These calculated values have been blurred a little, so none is exact

HfO2 in Pca21, Ta_Hf substitutional defect adjacent to one C atom in place of a host O atom / approximate HSE06 (remark: C_O–Ta_Hf(+7) may not be converged; the host may rearrange around C_O–Ta_Hf(+5)) / +7/+5 level, VBM-referenced 1.4 eV
HfZrO4 in Pc, N at an O site paired with a missing O atom, an ordered alloy / approximate HSE06 (remark: a level of N_O–v_O may be missing) / ε(-1/-2) − E_V 5.14 eV